These calculated values have been blurred a little, so none is exact

AlN, Ge-H pair (Ge_Al–Hᵢ) by approximate DFT-HSE06 => transition level (+2/0) above E_v 2.99 eV
4H-SiC, Si-Si pair (Si_C–Si_C) by approximate DFT-HSE06 => pair binding energy for Si_C[+1] + Si_C[+1] ⇌ (Si_C-Si_C)[+2] (energy cost of separating the pair) 1.5 eV